Properties predicted by machine learning for known or invented materials (not simulated directly).

monoclinic HgBe₆O₇ (P2₁, No. 4) / ML-HSE06 / estimated band gap 3.81 eV
triclinic Ag₂BeS₂O₈ (P-1, No. 2) / ML-HSE06 / estimated band gap 4.58 eV
tetragonal Tl₃Mg₂F₇ (I4/mmm, No. 139) / ML-G0W0 with spin-orbit coupling / estimated band gap 5.78 eV
monoclinic KNaTl₂I₃Cl (P2/m, No. 10) / ML-HSE06 / estimated band gap 3.50 eV
triclinic Rb₂CoBr₅ (P1, No. 1) / ML-HSE06 / estimated band gap 1.64 eV
Ba3Al2P4 (P1) / ML-G0W0 with spin-orbit coupling / estimated band gap 2.06 eV
Li2SnTeO6 (R3) / ML-HSE06 / estimated band gap 4.26 eV
orthorhombic TlAgNpO₃ (Cmcm, No. 63) / ML-HSE06 / estimated band gap 2.39 eV